crystal	space group	functional	result
Mn4Fe7SnC2N	P3	ML-DFT (r2SCAN)	volume scaling exponent of the magnetic moment 0.8
Ca8ScF19	Cc	ML-DFT (r2SCAN)	DOS effective mass md* of the conduction band 20 m_e
Ta2RhTe4	C2/m	ML-DFT (r2SCAN)	longitudinal speed of sound 3.8 km/s
Al5VGa9Rh5	P-31m	ML-DFT (r2SCAN)	Fermi-level DOS including spin-orbit effects 0.31 per eV per atom
C8H4MnO4	P2/c	ML-r2SCAN+rVV10	cohesion energy 5.6 eV/atom
YMgIr	Pnma	ML-DFT (r2SCAN)	Im ε_inter at ħω = 3 eV 15
SrVMoO6	P1	ML-DFT (r2SCAN)	linear pressure coefficient of Eg -16 meV/GPa
BaIrPd2In4	Pmm2	ML-DFT (r2SCAN)	Fermi-level DOS including spin-orbit effects 0.43 per eV per atom